Formula & Symmetry & Theory & Static dielectric constant κ \\
\hline
Ir1 Mg1 O6 Sr3 & R-3c, No. 167 & ML-PBEsol+U & 14.8 \\